Machine-learning estimates for real and hypothetical materials

Sc4Pt3Ag (R-3m) was studied in ML-r2SCAN, where its least unscreened plasma energy over polarisations equals 4.6 eV.

GdRu2Al2 (I41/acd) was studied in ML-r2SCAN, where its least unscreened plasma energy over polarisations equals 2.5 eV.

Within ML-r2SCAN, Ca2Ag4AlSi3 (P-4m2) is found to have a least unscreened plasma energy over polarisations of 5.0 eV.

Within ML-r2SCAN, Pd4LiCu (C2/m) is found to have a least unscreened plasma energy over polarisations of 4.5 eV.

Within ML-r2SCAN, TiGe3N5 (R-3m) is found to have a least unscreened plasma energy over polarisations of 0.6 eV.

Within ML-r2SCAN, HfTi (Cmcm) is found to have a least unscreened plasma energy over polarisations of 2.9 eV.

Ag2ZnCu (P4/mmm) was studied in ML-r2SCAN, where its least unscreened plasma energy over polarisations equals 8.8 eV.

Within ML-r2SCAN, GdTiSi (P4/nmm) is found to have a least unscreened plasma energy over polarisations of 1.7 eV.